Approximate values from a learned model for real and hypothetical materials (not calculations)

Within ML-r2SCAN+rVV10, TiSiS4 [Cmc21] is found to have a m_e* of 1.05 m_0.

KLiZnPo2 [I-4m2] was studied in ML-r2SCAN+rVV10, where its m_e* equals 0.116 m_0.

Rh2SrSe4 [P21/m] was studied in ML-r²SCAN, where its m_e* equals 0.59 m_0.

K4LaSb2H6RuAu3 [P-1] was studied in ML-r²SCAN, where its m_e* equals 0.56 m_0.

PrKP4O12 [P21] was studied in ML-r²SCAN, where its m_e* equals 0.57 m_0.

Within ML-r²SCAN, K2PtS2 [Immm] is found to have a m_e* of 0.76 m_0.

Rb4Cs3SiF11 [P-1] was studied in ML-r²SCAN, where its m_e* equals 0.51 m_0.

Within ML-r²SCAN, Ca5Li3Rb2P5 [P-1] is found to have a m_e* of 0.73 m_0.